Throughout this document, values are a machine-learned model's estimates of what the named functional would produce, not calculations or measurements. Some random noise has been added.

Estimated interface segregation energy for an interface between WB and Si(001) containing an extra Co atom between lattice sites (remark: an idealized interface) (estimated DFT (r2SCAN)): about -2.2 eV.
Estimated DFT (r2SCAN) | Ge occupying one Si site at the interface of PtGe (MnP type) on Si(001) (remark: an idealized interface) | segregation energy per dopant atom | -0.2 eV
The estimated DFT (r2SCAN) data give the interface segregation energy for one Ni atom in an interstitial position in the interfacial region of Zr₀.₈Sc₀.₂O₁.₉/Ge(001) (remark: an idealized interface; a learned potential made the glass) as about 0.0 eV.
Estimated DFT (r2SCAN) predicts the segregation energy (minimum dopant energy over interface sites minus its energy within the semiconductor) for a single C interstitial at the interface between V₃Ge and Si(001) (remark: an idealized interface) to be about -1.19 eV.
What does estimated DFT (r2SCAN) give for the segregation energy per atom (most stable interface position minus a position inside the semiconductor) of a single Zn interstitial at the NiSi₂/Ge(001) interface (remark: an idealized interface)? -2.68 eV.
The estimated DFT (r2SCAN) interfacial dopant segregation energy for a substitutional Be atom at the boundary between Si(110) and a film of Mo₂C (remark: an idealized interface) is about -1.7 eV.
Turning to Mg on a host lattice site at the interface that Si(111) forms with WC (remark: an idealized interface), the estimated DFT (r2SCAN) energy of segregation (dopant at the optimal interface site minus dopant in the semiconductor) amounts to about -3.73 eV.
In the estimated DFT (r2SCAN) description of an interface between ZrMo₂ and Si(001) containing the H_i defect (remark: an idealized interface), the best-site segregation energy (interface minus semiconductor interior) is -1.1 eV.
If estimated DFT (r2SCAN) is used for HfMo₂ (relaxed from COD 1522747) on Si(001) with a single N interstitial at the interface (remark: an idealized interface), the resulting interface segregation energy is -1.23 eV.
